Crystal  Space group  Theory  m_e* [m_e]
CH6BeCl3P  Pc  ML-r2SCAN+rVV10  0.97
Mg1 O4 Rh2  Cmce  ML-HSE06 with spin-orbit coupling where it matters, over all directions  0.85
K1 Nd1 O8 W2  C2/c  ML-r²SCAN  3.9
C32H28MnO10  P-1  ML-r2SCAN+rVV10  6.0